Estimates, from a fitted model

# ML-estimated highest phonon frequency [cm⁻¹]
NaGe2As2 [R-3m] 279
Sr3ZrRu2O9 742
Gd$_{0.95}$Sc$_{3.05}$S$_{6}$ 376
SrIr$_{0.12}$Co$_{1.88}$As$_{2}$ 272
C11.2Ir0.8H8S 3326
AlS 478
BiCdClTe$_{2}$ 180
IrTe$_{12}$ [I4/mmm, tetragonal] 174
Rb2LiMn(CN)6 2124
KCO 1829
NaLi$_{7}$Sn$_{2}$O$_{8}$ 700
TbRuO$_{3}$ 635
Mg$_{5}$Tl$_{2}$Hg$_{2}$Te$_{10}$ 263
BaFeO$_{2}$ 590
Ca$_{2}$BaO$_{3}$ 405
Hf$_{0.84}$Zr$_{0.16}$SiO$_{4}$ 1025